Rough figures, taken from calculations and perturbed at random

formula; system; theory; remark; location of ε(+5/+3) above the valence band edge [eV]
polar orthorhombic HfO2; C_O substitution paired with a H atom at an interstitial site; approximate HSE06; C_O–H_i(+5) may not be converged; 2.15